Surrogate-model predictions

Calculations on the Ge_Zn–N_i pair in B4 zinc monoxide with ML-estimated HSE06 yield a binding energy for neutral pair from neutral constituents (energy released on pairing) of 2.14 eV.
With ML-predicted HSE06, we obtain for the Mg_Ge–Na_Ge pair in rutile germanium oxide (remark: shallow levels aren't counted) a (2−/3−) triple acceptor level above the valence band of 1.92 eV.